Estimates, from a fitted model

For each compound: ML-estimated Young modulus [GPa]; ML-estimated shear modulus [GPa]; ML-estimated enthalpy of formation [eV/atom]; ML-estimated highest phonon frequency [cm⁻¹]; ML-estimated bulk modulus [GPa]
Li₃B₃N = 142, 59, -0.59, 1299, 78
titanium niobium carbide Ti₀.₉Nb₀.₁C = 469, 200, -1.0, 683, 250
Yb₂Lu₂Er₂Ge₆O₂₁ = 168, 60, -2.9, 910, 150
intermetallic MgNi₅ = 183, 69, -0.12, 339, 150
Cs2TiY = 9.5, 3.7, 0.14, 226, 8
Ca₂Pr₂Si₂N = 105, 44, -0.9, 447, 67
Fe₂.₆Ge₁.₄N₀.₈₆ = 175, 66, -0.15, 574, 170
lithium europium silicide Li₂EuSi = 55, 23, -0.44, 362, 32
vanadium silver nitride V₃AgN = 217, 80, -0.47, 618, 190
cerium molybdenum germanide CeMo₆Ge₆ = 263, 110, -0.34, 333, 170
Fe3.09Ge0.91N0.95 = 219, 80, -0.14, 633, 190
tin boride SnB₆ = 198, 80, 0.09, 1171, 140
vanadium hydride V₃H₄ = 172, 67, -0.22, 1468, 140
intermetallic Zr₂.₇₇Pd₀.₂₃ (Fd3̄m, No. 227) = 79, 29, -0.16, 209, 100
TiMo₄CN₄ = 445, 180, -0.66, 748, 340
strontium magnesium phosphide Sr₂Mg₂P₃ = 89, 37, -1.1, 347, 52
Cu4Mo (I4/m) = 163, 59, 0.14, 254, 170
titanium tungsten carbide Ti₀.₄W₀.₆C = 515, 220, -0.51, 723, 350
intermetallic BaHg₂ = 34.9, 13, -0.54, 105, 30
manganese iron nickel germanide Mn₀.₁₃Fe₀.₈₇NiGe (P6₃/mmc, No. 194) = 163, 60, -0.25, 312, 160
Ti₃Al₁.₁C₁.₇₂₈Ru₀.₀₇₂ (P6₃/mmc, No. 194) = 286, 120, -0.8, 659, 160
iron nitride Fe₂N₆ = 105, 42, 0.48, 1724, 65